Estimates, from a fitted model

For each compound: ML-estimated refraction index; ML-estimated bandgap [eV]; ML-estimated thermal conductivity [W m⁻¹ K⁻¹]; ML-estimated Debye temperature [K]; ML-estimated melting temperature T_m [K]
TlC6S7N3H2 is 2.12 2.67 1.81 187 500
Ca2O12Tl2W3 is 2.06 3.61 1.44 271 1348
HO2Yb is 1.87 4.56 4.35 400 1686
Cl5NaSi is 1.56 6.50 0.85 193 390
BaS0.85Br0.15O4 is 1.60 5.72 2.09 297 1225
In0.17Ga0.83As is 3.47 1.16 9.8 316 1320
AsCl2LaS2 (P21/c, No. 14) is 2.23 2.96 0.81 220 873
NdH2NO5 is 1.72 4.64 1.38 343 825